Surrogate-model predictions

{"compound": "Fe(110)/LaNi₂(111)", "method": "ML-estimated r²SCAN+rVV10", "work of separation [J/m2]": 2.95}
{"compound": "Mg₃NF₃(100)/LuNiSb(110)", "method": "ML-estimated r²SCAN+rVV10", "work of separation [J/m2]": 0.86}
{"compound": "Ru(0001)/Zr₂Se(010)", "method": "ML-estimated r²SCAN+rVV10", "work of separation [J/m2]": 4.02}
{"compound": "Pd₂Ge(101̄0)/GeS(100)", "method": "ML-estimated r²SCAN+rVV10", "remark": "this method failed a lab check: work of separation", "work of separation [J/m2]": 1.12}
{"compound": "ZnF₂(100)/NdRhO₃(001)", "method": "ML-estimated r²SCAN+rVV10", "work of separation [J/m2]": 1.92}
{"compound": "Mo₃Ga(110)/Nb₅Ge₃(110)", "method": "ML-estimated r²SCAN+rVV10", "work of separation [J/m2]": 5.1}
{"compound": "P63/mmc Nb4AlC3(0001) on P63/mmc ZrNi3(10-11)", "method": "ML-estimated r²SCAN+rVV10", "work of separation [J/m2]": 5.03}
{"compound": "Y₂C₃(100)/ThN(100)", "method": "ML-estimated r²SCAN+rVV10", "work of separation [J/m2]": 1.65}
{"compound": "Im-3m Fe(110) on Cmcm ZrSi2(021)", "method": "ML-estimated r²SCAN+rVV10", "work of separation [J/m2]": 3.68}
{"compound": "Pnma TiSi(210) on P42/nmc ZrO2(001)", "method": "ML-estimated r²SCAN+rVV10", "remark": "this method failed a lab check: work of separation", "work of separation [J/m2]": 1.85}
{"compound": "Zn(0001)/LuRh₂(111)", "method": "ML-estimated r²SCAN+rVV10", "work of separation [J/m2]": 3.01}
{"compound": "Zn(0001)/AuSn(0001)", "method": "ML-estimated r²SCAN+rVV10", "work of separation [J/m2]": 1.91}
{"compound": "Fm-3m Ca(100) on Fm-3m K2O(111)", "method": "ML-estimated r²SCAN+rVV10", "remark": "this method failed a lab check: work of separation", "work of separation [J/m2]": 0.53}
{"compound": "P-4m2 AlGaAs2(001) [zincblende (100)] on I4/mcm AgAuF4(100)", "method": "ML-estimated r²SCAN+rVV10", "work of separation [J/m2]": 1.19}
{"compound": "ScTaO₄(110)/HfSe₃(101̄)", "method": "ML-estimated r²SCAN+rVV10", "work of separation [J/m2]": 0.66}
{"compound": "V₈N(100)/BiInO₃(100)", "method": "ML-estimated r²SCAN+rVV10", "remark": "this method failed a lab check: work of separation", "work of separation [J/m2]": 4.1}
{"compound": "TaN(101̄1) (P6̄m2)/RbHoO₂(101̄1)", "method": "ML-estimated r²SCAN+rVV10", "remark": "this method failed a lab check: work of separation", "work of separation [J/m2]": 0.86}
{"compound": "Nb₆C₅(110)/Zr₂Si(211)", "method": "ML-estimated r²SCAN+rVV10", "work of separation [J/m2]": 4.17}
{"compound": "CaZnF₄(101)/tetragonal ZrO₂(001)", "method": "ML-estimated r²SCAN+rVV10", "work of separation [J/m2]": 1.33}
{"compound": "Ca₄Sb₂O(001)/MgWO₄(111̄)", "method": "ML-estimated r²SCAN+rVV10", "work of separation [J/m2]": 0.62}
{"compound": "In₂S₃(001)/KLaO₂(101̄4)", "method": "ML-estimated r²SCAN+rVV10", "work of separation [J/m2]": 0.93}
{"compound": "Ba₂NF(011̄2)/La₂O₂S(0001)", "method": "ML-estimated r²SCAN+rVV10", "work of separation [J/m2]": 0.35}
{"compound": "Co₂MnGe(110)/Fe₃Al(100)", "method": "ML-estimated r²SCAN+rVV10", "work of separation [J/m2]": 4.42}
{"compound": "Sb(0001) coating on V-terminated V₃Si(001)", "method": "ML-estimated r²SCAN+rVV10", "remark": "this method has passed no lab check, and failed one on pairs that react", "work of separation [J/m2]": 2.2}
{"compound": "hexagonal CdSe(112̄0)/BaTiF₆(101̄0)", "method": "ML-estimated r²SCAN+rVV10", "work of separation [J/m2]": 0.32}
{"compound": "Sr(111) coating on rutile-structured GeO₂(100)", "method": "ML-estimated r²SCAN+rVV10", "remark": "this method failed a lab check: a work of adhesion's change between two substrates", "work of separation [J/m2]": 2.35}
{"compound": "Mo₂B(101)/LiI(110)", "method": "ML-estimated r²SCAN+rVV10", "remark": "this method failed a lab check: work of separation", "work of separation [J/m2]": 1.01}
{"compound": "Ge(110)/Tb₂O₂Te(103)", "method": "ML-estimated r²SCAN+rVV10", "work of separation [J/m2]": 0.95}
{"compound": "P-421c Pd4Se(100) on Pm-3m KZnF3(110)", "method": "ML-estimated r²SCAN+rVV10", "remark": "this method failed a lab check: work of separation", "work of separation [J/m2]": 0.63}
{"compound": "Nb₅Te₄(110)/K₂PtS₂(001)", "method": "ML-estimated r²SCAN+rVV10", "remark": "this method failed a lab check: work of separation", "work of separation [J/m2]": 0.31}
{"compound": "TiSi₂(010) (Cmcm)/Re(0001)", "method": "ML-estimated r²SCAN+rVV10", "work of separation [J/m2]": 5.05}
{"compound": "YB₂(101̄1)/Ti₂GaN(0001)", "method": "ML-estimated r²SCAN+rVV10", "work of separation [J/m2]": 3.66}